Surrogate-model predictions for real and hypothetical materials (not calculations).

When ZnBiAs (P1) is calculated with ML-r2SCAN+rVV10, the ΔE_f is -0.02 eV atom⁻¹.
When Ba2ZnTaO6 (Fm-3m) is calculated with ML-r2SCAN, the ΔE_f is -2.73 eV atom⁻¹.
We ran ML-r2SCAN on TeZrBa (I4/mmm) and found that its ΔE_f is -1.09 eV atom⁻¹.
When Zr4TaWTc4C5 (Pmmn) is calculated with ML-r2SCAN, the ΔE_f is -0.62 eV atom⁻¹.